Task: estimate the ML-DFT (r2SCAN) result for NaZr2N3 (space group Immm) (at 300 K).
Answer: κL (isotopically pure) 11.2 W m⁻¹ K⁻¹

Q: What does ML-r2SCAN+rVV10 give for the orthorhombic V₂MoO₈(010)/cubic GaAs(111)A interface, fit 2 (remark: this method failed a lab check)?
A: The interfacial work of separation is 1.45 J m-2.

Q: What does ML-r2SCANh give for LiTh₂As₃ (space group Cmc2₁, #36)?
A: The static dielectric constant κ is 26.4.

Task: estimate the ML model of a learned potential result for amorphous YAlSiOx (Y:Al:Si = 46:37:17).
Answer: density (d) 3.98 g/cm³